Estimates from a network trained on simulations for materials that may not exist.

[ML-r2SCAN+rVV10] osmium (0001) on top of scheelite-structured barium tungstate (101) (remark: this method failed a lab check): work of separation = 0.6 J/m^2
[ML-r2SCAN+rVV10] antimony (0001) on top of B-terminated CuAl2-structured dimolybdenum boride (001) (remark: this method failed a lab check): work of separation = 1.2 J/m^2
[ML-r2SCAN+rVV10] rhodium (001) on top of B-terminated aluminium diboride-structured tantalum diboride (0001) (remark: this method failed a lab check): work of separation = 5.0 J/m^2
[ML-r2SCAN+rVV10] silver (111) on top of Ti-terminated aluminium diboride-structured titanium diboride (0001) (remark: this method failed a lab check): work of separation = 3.4 J/m^2
[ML-r2SCAN+rVV10] iridium (001) on top of Zr-terminated aluminium diboride-structured zirconium diboride (0001) (remark: this method failed a lab check): work of separation = 6.4 J/m^2
[ML-r2SCAN+rVV10] lanthanum (001) on top of matlockite-structured lanthanum oxychloride (001) (remark: this method failed a lab check): work of separation = 0.7 J/m^2
[ML-r2SCAN+rVV10] vanadium (110) on top of CuAl2-structured ditantalum silicide (112) (remark: this method failed a lab check): work of separation = 4.7 J/m^2
[ML-r2SCAN+rVV10] tungsten (110) on top of FeB-structured zirconium monosilicide (111) (remark: this method failed a lab check): work of separation = 4.2 J/m^2
[ML-r2SCAN+rVV10] potassium (110) on top of olivine-structured beryllium aluminate (100) (remark: this method failed a lab check): work of separation = 1.0 J/m^2
[ML-r2SCAN+rVV10] scandium trialuminide (111) on top of Ta-terminated tantalum nitride (0001) (tungsten carbide type) (remark: this method failed a lab check): work of separation = 4.3 J/m^2
[ML-r2SCAN+rVV10] molybdenum (110) on top of orthorhombic perovskite-structured strontium hafnate (001) (remark: this method failed a lab check): work of separation = 1.9 J/m^2
[ML-r2SCAN+rVV10] hafnium (0001) on top of Al-terminated 211 MAX-structured Ti₂AlN (0001) (remark: this method failed a lab check): work of separation = 3.6 J/m^2
[ML-r2SCAN+rVV10] lead (111) on top of Ti-terminated 211 MAX-structured Ti₂AlC (0001) (remark: this method failed a lab check): work of separation = 2.8 J/m^2
[ML-r2SCAN+rVV10] silver (001) on top of monazite-structured lanthanum phosphate (010) (remark: this method failed a lab check): work of separation = 0.5 J/m^2
[ML-r2SCAN+rVV10] scandium trialuminide (111) on top of ThH2-structured diplatinum silicide (101) (remark: this method failed a lab check): work of separation = 3.0 J/m^2
[ML-r2SCAN+rVV10] cobalt aluminide (110) on top of Sc-terminated aluminium diboride-structured scandium diboride (112̄1) (remark: this method failed a lab check): work of separation = 2.5 J/m^2